Estimates for ideal, clean interfaces

[ML-r2SCAN+rVV10] In(001) [I4/mmm]/RbHoSe2(10-11) [R-3m] interface (remark: this method failed a lab check: work of separation): work of separation = 0.5 J/m²
[ML-r2SCAN+rVV10] PdF4(100) [Fdd2]/MoS2(0001) [R3m] interface: work of separation = 0.71 J/m²
[ML-r2SCAN+rVV10] Ca4Bi2O(001) [I4/mmm]/Sr2NI(0001) [R-3m] interface: work of separation = 0.23 J/m²
[ML-r2SCAN+rVV10] Pd2Ge(10-10) [P-62m]/PbSe(100) [Fm-3m] interface (remark: this method failed a lab check: work of separation): work of separation = 1.19 J/m²